formula	symmetry	system	functional	remark	result
Pm-3m TiTc(100) on R3m BaTiO3(11-20)	-	-	ML-r2SCAN+rVV10 with HSE06 band edges	this method failed a lab check	n-SBH 0.30 eV
Pt(111) coating on LiGaO₂(010) (β-NaFeO2 type)	-	-	ML-r2SCAN+rVV10 with HSE06 band edges	-	n-SBH 2.18 eV
interface of In₀.₁₂₅Ga₀.₈₇₅Sb with In₀.₂₅Al₀.₁₈₇₅Ga₀.₅₆₂₅Sb grown on GaAs(001)	-	-	ML-HSE06 + spin-orbit coupling	this method failed a lab check	VBM of In₀.₁₂₅Ga₀.₈₇₅Sb relative to In₀.₂₅Al₀.₁₈₇₅Ga₀.₅₆₂₅Sb 0.06 eV
Y2Hf18Zr3N8O15	F-43m	(110) surface	ML-r2SCAN meta-GGA	-	meta-GGA (r2SCAN) adsorption energy for *H -1.20 eV